ML-r²SCAN gives Ti2MnPd (P4/mmm) a compression modulus of 142 GPa.